Estimates, from a fitted model

Columns: ML-estimated formation enthalpy [eV/atom]; ML-estimated highest phonon frequency [cm⁻¹]; ML-estimated Debye temperature [kelvins]
Ni3CaBr2I6 -0.73 269 133
scandium phosphide (Sc5P3) -1.4 372 459
Si0.8Pb0.2O2 -2.7 1175 436
Ge4Bi2Te7Ru3S6 -0.33 384 193
RuN 0.08 517 488
samarium mercury oxide (Sm2HgO4) -2.9 627 275
potassium lutetium oxide (KLu3O5) -3.5 655 366
CdHBr -0.50 1373 148
Sr2PHO5 -2.9 2310 410
Bi0.2In0.8 intermetallic -0.04 106 105
P2CSe2O2F2 -1.3 1628 168
Hf2PtAu5 intermetallic -0.62 172 204
CaBa2SO6 -2.8 954 434
Li8S6Si -1.4 574 448
La4Mg3 intermetallic (I-43d, #220) -0.15 202 191
Ho6Cu8SeO18 -2.3 735 394
rubidium bismuth chloride (Rb3Bi2Cl9) -1.6 285 157
CoSn4 intermetallic -0.09 197 259
ordered CdTe0.5Se0.5 -0.60 177 169
Cs3KI4 -1.8 82.7 123
lutetium iodide (Lu5I3) -1.0 156 156
sodium indium hydride (NaInH4) (Pnma, #62) -0.03 1730 227
lithium lanthanum technetium chloride (Li6LaTc3Cl21) -1.6 411 218
ZrSnAu -0.61 193 261
MnCu2 intermetallic (P6/mmm, #191) -0.02 250 334
Zn17Pt2 (R-3m) -0.23 227 287
silver carbide (AgC6) 0.36 1947 435
DyO2 -3.4 783 419
GaH3 0.17 2539 257
TiVLi intermetallic (Fd-3m, #227) 0.07 378 360
Li2K2SeO5 (P21, #4) -1.8 852 358
yttrium scandium hydride (Y0.97Sc0.03H2.9) -0.64 1607 515